Surrogate-model predictions

hexagonal Cd (0001) on a cubic PdSb2 (111) substrate / ML-r²SCAN+rVV10 / work of separation 1.76 J/m2
P63/mmc PdTe(0001) on Fd-3m YRh2(100) / ML-r²SCAN+rVV10 / work of separation 3.29 J/m2
I4/m Zr5Te4(100) on R-3c LaAlO3(10-14) / ML-r²SCAN+rVV10 (remark: this method failed a lab check: work of separation) / work of separation 0.74 J/m2
cubic MgPd (110) on a cubic CdTe (110) substrate / ML-r²SCAN+rVV10 (remark: this method failed a lab check: work of separation) / work of separation 1.14 J/m2
Ce (111)/MgTiO3 (0001) (ilmenite type) stack / ML-r²SCAN+rVV10 (remark: this method failed a lab check: a work of adhesion's change between two substrates) / work of separation 1.7 J/m2
cubic LaH2 (110) on a rhombohedral CuInO2 (11-20) substrate / ML-r²SCAN+rVV10 (remark: this method failed a lab check: work of separation) / work of separation 2.48 J/m2
cubic Mo3Ga (110) on a hexagonal PtSb (10-10) substrate / ML-r²SCAN+rVV10 / work of separation 3.29 J/m2
tetragonal PtS (101) on a tetragonal ZrGeO4 (001) substrate / ML-r²SCAN+rVV10 / work of separation 0.56 J/m2
Fm-3m Ag(111) on P4/nmm BaZrN2(001) / ML-r²SCAN+rVV10 (remark: this method failed a lab check: work of separation) / work of separation 0.85 J/m2
hexagonal NbSi2 (10-11) on an InSe (0001) [P6_3/mmc] substrate / ML-r²SCAN+rVV10 (remark: this method failed a lab check: work of separation) / work of separation 0.55 J/m2
tetragonal MgGeAs2 (100) on a cubic Ge (100) substrate / ML-r²SCAN+rVV10 / work of separation 1.15 J/m2
Ce (111)/B-terminated Mo2B (001) (CuAl2 type) stack / ML-r²SCAN+rVV10 (remark: this method has passed no lab check, and failed one on pairs that react) / work of separation 3.45 J/m2